Surrogate-model predictions

| Compound | Method | Ideal work of separation (W_sep) [J/m2] |
|---|---|---|
| Cmcm YSi(111) on C2/m Pt3Si(11-1) | ML-predicted r²SCAN+rVV10 | 3.25 |
| Fm3̄m scandium antimonide (100) on Fm3̄m aluminum(100) | ML-predicted r²SCAN+rVV10 | 1.19 |